Estimates, from a fitted model

Each compound, then its ML-estimated bandgap [electron-volts]
Ta15Na2O32 | 0.75
C0.99Al0.01 | 4.56
FeBr3O9 | 2.47
Imm2 CdBa4Se4O | 2.68
Mg0.89Ag0.11Se | 3.22
Hf0.09SrTi0.91O3 | 3.24
Ag7S4 | 1.12
GeTeRh | 0.80
P63/m Eu3Se(ClO2)3 | 2.56
As2Fe3O10 | 1.93
Hf4GaSe8 | 0.78
Li0.95Pb0.02Ge1.98Ga0.05N3 | 3.69
C2 Ge4SrS9 | 2.98
Cu2AgB3O7 | 2.63
Bi0.8Dy0.2VO4 | 2.66
Cu1.4Ag0.6ZnSnS4 | 1.50
SmCd2InSe5 | 1.79
SnS0.25Te0.75 | 0.38
Mg3P8Sn3Tb2 | 1.35
Fe6Li2SrSi4O16 | 3.09
Immm CaFe0.1Ni0.9O5Yb2 | 2.95
NdCdAgP2 | 0.96
Gd2GeSe5 | 1.38
Cmcm CsRbPr2Se4 | 2.80